Output of a DFT surrogate for possibly hypothetical materials (not calculations).

compound  symmetry  functional  remark  highest phonon wavenumber at q = 0 (without LO–TO splitting) [cm-1]
RbTiO(NO3)3  P21  ML-r2SCAN+rVV10  without LO-TO splitting  1612
NbMn4SbO9  P-3c1, trigonal  ML-r2SCAN+U  without LO-TO splitting  732